ML estimates:

According to an ML model of a dielectric-dependent hybrid+SOC, the junction between Sr$_{0.5}$Ca$_{0.5}$Zr$_{0.5}$Ti$_{0.5}$O$_3$ and KTaO$_3$, (001) orientation, at the in-plane lattice constant of Ba$_{0.5}$Pb$_{0.5}$TiO$_3$ (remark: this method failed a lab check) has a valence-band offset (Sr$_{0.5}$Ca$_{0.5}$Zr$_{0.5}$Ti$_{0.5}$O$_3$ minus KTaO$_3$) of -0.1 eV.